Predictions of a model fitted to DFT for possibly hypothetical materials (not calculations).

glassy Bi–Si–S (33 at.% Bi, 32 at.% Si and 35 at.% S) | ML-r2SCAN with HSE06's shift (remark: a learned potential made the glass; this method failed a lab check) | estimated Tauc optical gap 1.02 eV
glassy silicon titanium oxide (Ti/(Si+Ti) = 0.36) | ML-r2SCAN with HSE06's shift (remark: a learned potential made the glass; this method failed a lab check) | estimated Tauc optical gap 4.73 eV
glassy Si–Se–S (30 at.% Si, 34 at.% Se and 36 at.% S) | ML-r2SCAN with HSE06's shift (remark: a learned potential made the glass; this method failed a lab check) | estimated Tauc optical gap 2.85 eV
glassy AlTiHfOx (Al:Ti:Hf = 38:34:28) | ML-r2SCAN with HSE06's shift (remark: a learned potential made the glass; this method failed a lab check) | estimated Tauc optical gap 4.29 eV